Learned estimates of DFT results (not calculations)

formula & symmetry & system & theory & remark & result \\
\hline
non-crystalline Fe$_{59}$Ni$_{35}$W$_6$ & - & - & ML-DFT-r2SCAN & a learned potential made the glass; the modulus is about 15% above a fully relaxed glass's & elastic modulus (E) 148 GPa \\
C in Ni at 600 K & - & - & ML-DFT-r2SCAN & - & free energy of solute segregation to grain boundaries -0.8 eV \\
tetragonal MgOsH$_8$ & I-4 & - & ML-DFT-r2SCAN & - & effective mass of a hole (m*$_h$) 3 mₑ \\
Mg6CuGa & I4/mmm & (001) surface & ML-DFT-r2SCAN & - & work function Φ 3.7 eV \\